Formula, Symmetry, Functional, Result
Mg2Pd3Pt3, P6/mmm, ML-r²SCAN, Drude plasma energy ħΩ_p 4.87 eV
YHf4Rh5, "P4/mmm, No. 123", ML-r²SCAN, Drude plasma energy ħΩ_p 4.86 eV
Gd6La2Au, "P-3m1, No. 164", ML-r²SCAN, Drude plasma energy ħΩ_p 2.06 eV
Sc2W2C3, "C2/m, No. 12", ML-r²SCAN, Drude plasma energy ħΩ_p 3.15 eV
NbMgSi2, "Pmc21, No. 26", "ML-r2SCAN, from the Fermi surface", average plasma frequency 3.40 eV
MnBe2Te6, C2/m, ML-r²SCAN, Drude plasma energy ħΩ_p 2.52 eV
YSc2Se2S, "C2/c, No. 15", ML-r2SCAN+rVV10, Drude plasma energy ħΩ_p 4.10 eV
BaAu5Ga3, "Cmcm, No. 63", ML-r²SCAN, Drude plasma energy ħΩ_p 3.81 eV